At the ML model of a dielectric-dependent hybrid + SOC level, the interface of NaNbO3 with KTaO3 (substrate: LaGaO3(001)) (remark: this method failed a lab check) shows a conduction band step from NaNbO3 to KTaO3 of 0.3 eV.

According to ML-r²SCAN, In2K2O2SSe (space group Pm, monoclinic) has a hole eff. mass of 1.3 m_0.

At the ML-r²SCAN level, Ba8CuY2 (space group C2/m, monoclinic) shows a B0 of 11 GPa.

At the ML-r²SCAN level, a (011)-oriented AgGa3Mg surface (space group P21/m, monoclinic) shows an E_vac − EF of 4.1 eV.

At the ML-r²SCAN level, melt-quenched amorphous Mo-Ti-Si (9 at.% Ti and 8 at.% Si, balance Mo) (remark: a learned potential made the glass) shows a density of 9.0 g/cm³.

According to ML-r²SCAN+rVV10, bilayer SrPS3 (remark: this method failed a lab check) has an ideal work of separation of 0.23 J/m^2.

According to ML-r²SCAN, TaSn2 on diamond(110) has an interfacial energy γ of 3.9 J/m^2.

At the ML-r²SCAN level, AuMn2Ni3Pt14Sc6 (space group I4/mmm, tetragonal) shows a mean linear CTE at 300 K of 10 ×10⁻⁶ K⁻¹.

According to ML-r²SCAN, PtGa2/GaN(10-10) has an interfacial energy γ of 1.4 J/m^2.

According to ML-r²SCAN+D3, glassy Se-As-Ga-S-Ge (19 at.% As, 10 at.% Ga, 9 at.% S and 6 at.% Ge, balance Se) (remark: a learned potential made the glass) has a formation energy per atom of -0.2 eV atom⁻¹.

According to ML-r²SCAN, Al7CHfO32V7 (space group Cm, monoclinic) has a B0 of 141 GPa.

At the ML-r²SCAN level, RbV7O16 (space group P6/mmm) shows a B0 of 86 GPa.